According to ML-r2SCAN+rVV10, a-Hf0.74Sr0.18Sc0.08OxNy (N/(N+O) = 0.08) (remark: a learned potential made the glass) has a formation energy per atom (E_form) of -3.52 eV/atom.

At the ML-r²SCAN level, amorphous Fe79Sr10Y11 (remark: a learned potential made the glass) shows a formation energy per atom (E_form) of 0.16 eV/atom.

According to ML-r2SCAN+rVV10, a-Ge56Se34Te10 (remark: a learned potential made the glass) has a formation energy per atom (E_form) of -0.03 eV/atom.

According to ML-r2SCAN+rVV10, a-SiO2-HfO2-MgO-TiO2 (36 mol% HfO2, 18 mol% MgO and 6 mol% TiO2, balance SiO2) (remark: a learned potential made the glass) has a formation energy per atom (E_form) of -3.26 eV/atom.

At the ML-r²SCAN level, Fe7Ir27Ni66 amorphous alloy (remark: a learned potential made the glass) shows a formation energy per atom (E_form) of 0.13 eV/atom.

At the ML-r2SCAN+rVV10 level, a-S15Se77Si4Y4 (remark: a learned potential made the glass) shows a formation energy per atom (E_form) of -0.07 eV/atom.

According to ML-r²SCAN, Ca64Fe17Ti19 amorphous alloy (remark: a learned potential made the glass) has a formation energy per atom (E_form) of 0.19 eV/atom.

At the ML-r2SCAN+rVV10 level, a-Ga21S27Se33Si19 (remark: a learned potential made the glass) shows a formation energy per atom (E_form) of -0.52 eV/atom.